Rough figures, taken from calculations and perturbed at random.

Note on S replacing O adjacent to Na in an interstitial position in α-quartz silica (P3<sub>2</sub>21, no. 154): association energy (S<sub>O</sub>[0] + Na<sub>i</sub>[0] -> (S<sub>O</sub>-Na<sub>i</sub>)[0], positive if bound) with approximate HSE06 is about 0.60 eV.
With the approximate PBE0 functional, the association energy (Al<sub>La</sub>[0] + N<sub>O</sub>[5+] -> (Al<sub>La</sub>-N<sub>O</sub>)[5+], positive if bound) for Al on La's site next to N on O's site in hexagonal La2O3 (P-3m1) (remark: Al_La–N_O(+5) may not be converged; the host may rearrange around N_O(+5); N_O(+5) may not be converged) works out to 2.01 eV.
The approximate r2SCAN data give the association energy (Fe<sub>Ga</sub>[0] + P<sub>N</sub>[0] -> (Fe<sub>Ga</sub>-P<sub>N</sub>)[0], positive if bound) for Fe replacing Ga adjacent to P replacing N in alpha-gallium nitride as 0.1 eV.
For N replacing O adjacent to H in an interstitial position in monoclinic hafnia (P2<sub>1</sub>/c, no. 14) (remark: the host may rearrange around N_O–H_i(+6); N_O–H_i(+6) may not be converged; the host may rearrange around N_O(+6); N_O(+6) may not be converged), we find the approximate HSE06 association energy (Fermi level at the host's own trapped hole's level, positive if bound) to be about -1.24 eV.
Next is a Ga-on-As antisite defect adjacent to Si replacing As in ZB gallium arsenide, where approximate HSE06 puts the association energy (Ga<sub>As</sub>[+] + Si<sub>As</sub>[-] -> (Ga<sub>As</sub>-Si<sub>As</sub>)[0], positive if bound) at 0.15 eV.
The predicted association energy (C<sub>O</sub>[2+] + Si<sub>Zr</sub>[0] -> (C<sub>O</sub>-Si<sub>Zr</sub>)[2+], positive if bound) for C replacing O adjacent to Si replacing Zr in monoclinic zirconium dioxide (P2<sub>1</sub>/c, no. 14), using approximate PBE0, is about 3.37 eV.
Modelling Al on Hf's site next to N on O's site in HfZrO4 (Pc, an ordered alloy) (remark: the host may rearrange around Al_Hf–N_O(+6); Al_Hf–N_O(+6) may not be converged; the host may rearrange around Al_Hf(+1); the host may rearrange around N_O(+7); N_O(+7) may not be converged) with approximate HSE06, one finds that the association energy (Fermi level at the host's own trapped hole's level, positive if bound) is about 3.33 eV.
Property: association energy (Y<sub>Al</sub>[+] + N<sub>i</sub>[2+] -> (Y<sub>Al</sub>-N<sub>i</sub>)[3+], positive if bound); system: Y replacing Al adjacent to a native N interstitial in w-aluminum nitride; approximate PBE0 value: about 0.25 eV.
Turning to C replacing N adjacent to H in an interstitial position in beta-silicon nitride, the approximate PBE0 association energy (C<sub>N</sub>[-] + H<sub>i</sub>[+] -> (C<sub>N</sub>-H<sub>i</sub>)[0], positive if bound) amounts to about 1.77 eV.
What does approximate r2SCAN give for the association energy (N<sub>C</sub>[+] + O<sub>C</sub>[2+] -> (N<sub>C</sub>-O<sub>C</sub>)[3+], positive if bound) of N on C's site next to O on C's site in 3C-SiC (F-43m)? about -0.81 eV.
This section concerns Lu replacing Hf adjacent to Sn replacing Hf in monoclinic hafnia (P2<sub>1</sub>/c, no. 14), whose association energy (Lu<sub>Hf</sub>[0] + Sn<sub>Hf</sub>[0] -> (Lu<sub>Hf</sub>-Sn<sub>Hf</sub>)[0], positive if bound) in approximate HSE06 is about 0.1 eV.
Within the approximate PBE0 approximation, the association energy (H<sub>i</sub>[+] + H<sub>i</sub>[+] -> (H<sub>i</sub>-H<sub>i</sub>)[2+], positive if bound) for interstitial H next to interstitial H in bixbyite In2O3 (Ia-3) takes the value -0.25 eV.
Question: For Al replacing Y adjacent to an Y-site vacancy in C-type yttria (remark: the host may rearrange around Al_Y–v_Y(0); the host may rearrange around v_Y(+2); a lower state of v_Y(+2) may be missing), what is the association energy (Fermi level at the host's own trapped hole's level, positive if bound) in approximate HSE06? Answer: about -1.6 eV.
Approximate HSE06 association energy (Sr<sub>Hf</sub>[2-] + Ti<sub>Hf</sub>[0] -> (Sr<sub>Hf</sub>-Ti<sub>Hf</sub>)[2-], positive if bound) for Sr replacing Hf adjacent to Ti replacing Hf in m-hafnia: about 0.3 eV.
